- Y3NiPt2Cu3 (P-62m): ML-PBEsol + SOC resistivity at 300 K 27.0 μΩ cm
- Zr (P63/mmc), dilute Mo solute: ML-r2SCAN meta-GGA heat of solution from its element 1.24 eV
- interface of CdTe with Hg<sub>0.4375</sub>Mg<sub>0.5625</sub>S, coherently strained to (001)-oriented Hg<sub>0.625</sub>Cd<sub>0.375</sub>S: ML-HSE06 + SOC (remark: this method failed a lab check) electron barrier from the first layer into the second -0.52 eV
- samarium vanadate (I4<sub>1</sub>/a, No. 88): ML-r2SCAN meta-GGA shear modulus 60 GPa
- TiSi<sub>2</sub>(010) (Cmcm) on LiI(110) (Fm-3m): ML-r2SCAN+rVV10 (remark: this method failed a lab check) work of separation 0.69 J/m²
- AgLa<sub>5</sub>Se<sub>8</sub> (P-42m, No. 111), (0 0 1) surface: ML-r2SCAN+rVV10 ionization potential 5.76 eV
- amorphous Si<sub>0.79</sub>Al<sub>0.11</sub>Ca<sub>0.1</sub>O<sub>1.845</sub>: ML-r2SCAN+rVV10 (remark: a learned potential made the glass) Young's modulus 69 GPa
- Li<sub>3</sub>AuSe<sub>2</sub> (Ibam, No. 72), Se<sub>i</sub>: an ML model of the study of a defect (r2SCAN+rVV10, against HSE06's band edges) (remark: further charges may be stable) defect's formation energy in mid-gap, under the growth that favours it 1.64 eV
- KLaP<sub>2</sub>O<sub>7</sub>·2H<sub>2</sub>O (P2<sub>1</sub>/c, No. 14): ML-r2SCAN meta-GGA electronic permittivity by r2SCAN 2.57
- Ga<sub>5</sub>C<sub>3</sub>N (P6<sub>3</sub>mc, No. 186), (10-10) surface: ML-r2SCAN meta-GGA ionization potential 4.25 eV
- GaAs(110) (F-43m) covered by Cu<sub>2</sub>CdGeTe<sub>4</sub>(001) (I-42m): ML-r2SCAN+rVV10 with HSE06 band edges valence offset (film less substrate) 0.47 eV
- SrMg<sub>2</sub>P<sub>2</sub> (Pnma, No. 62): ML-r2SCAN meta-GGA bulk modulus 52 GPa